Estimated by a model fitted to DFT

surrogate r²SCAN+rVV10 predicts that a film of TiB2(10-12) on LaCuOSe(100) (remark: this method failed a lab check: work of separation) has a separation work of 1.8 J/m².

surrogate r²SCAN+rVV10 predicts that a film of SmRh(110) on V2B3(010) has a separation work of 3.7 J/m².

surrogate r²SCAN+rVV10 predicts that a film of Zr5Al3C(10-10) on W2B(211) has a separation work of 4.2 J/m².

surrogate r²SCAN+rVV10 predicts that a film of Ir2P(111) on V3Si(100) has a separation work of 4.8 J/m².

surrogate r²SCAN+rVV10 gives Pnma Nd2S3(101) on R-3m Sr2NI(10-14) a separation work of 0.9 J/m².

surrogate r²SCAN+rVV10 gives a film of ZrGe(010) on MgCN2(11-20) (remark: this method failed a lab check: work of separation) a separation work of 1.2 J/m².

surrogate r²SCAN+rVV10 predicts that the monoclinic tungsten trioxide-type WO3(001)/Tl(0001) interface (remark: this method failed a lab check: a work of adhesion's change between two substrates) has an ideal work of separation (W_sep) of 0.7 J/m².

surrogate r²SCAN+rVV10 predicts that a film of YPt3(100) on BaB2Se6(001) (remark: this method failed a lab check: work of separation) has a separation work of 1.3 J/m².

surrogate r²SCAN+rVV10 gives Pm-3n Nb3Te(111) on Fm-3m CeO2(111) (remark: this method failed a lab check: work of separation) a separation work of 2.5 J/m².

surrogate r²SCAN+rVV10 predicts that Pm-3n Nb3Sn(110) on Fm-3m Ca(110) has a separation work of 2.3 J/m².

surrogate r²SCAN+rVV10 predicts that the FeB-type ZrSi(111)/Ce(111) interface (remark: this method has passed no lab check, and failed one on pairs that react) has an ideal work of separation (W_sep) of 2.6 J/m².

surrogate r²SCAN+rVV10 predicts that a film of SrAg5(10-10) on AuSn(10-10) has a separation work of 1.9 J/m².

surrogate r²SCAN+rVV10 gives a film of Mn5Ge3(10-10) on Rb2PbCl6(100) (remark: this method failed a lab check: work of separation) a separation work of 0.8 J/m².

surrogate r²SCAN+rVV10 predicts that a film of ZrSiS(001) on ErAs(100) has a separation work of 0.7 J/m².

surrogate r²SCAN+rVV10 gives a film of Ho(0001) on HfB2(0001) a separation work of 4.7 J/m².

surrogate r²SCAN+rVV10 gives a film of MgAg(100) on CoSi2(110) a separation work of 2.3 J/m².

surrogate r²SCAN+rVV10 predicts that Pnma Ru2Si(100) on Pm-3m YAg(110) has a separation work of 3.8 J/m².

surrogate r²SCAN+rVV10 gives the CrB-type TaB(111)/Ag(001) interface (remark: this method has passed no lab check, and failed one on pairs that react) an ideal work of separation (W_sep) of 2.7 J/m².

surrogate r²SCAN+rVV10 gives a film of Cu2CdGeTe4(001) on AlAs(100) a separation work of 0.9 J/m².

surrogate r²SCAN+rVV10 predicts that Fm-3m Co(111) on Fm-3m Pb(110) has a separation work of 2 J/m².

surrogate r²SCAN+rVV10 gives the Nb-ended aluminium diboride-type NbB2(0001)/NiAl(110) interface (remark: this method has passed no lab check, and failed one on pairs that react) an ideal work of separation (W_sep) of 4.4 J/m².

surrogate r²SCAN+rVV10 predicts that a film of LaMg3(100) on Y4C5(010) has a separation work of 2 J/m².

surrogate r²SCAN+rVV10 predicts that a film of NdGa2(0001) on TiGa3(001) has a separation work of 2.6 J/m².

surrogate r²SCAN+rVV10 gives Fm-3m Fe3Al(100) on P63/mmc Hf3Al3C5(0001) a separation work of 3.3 J/m².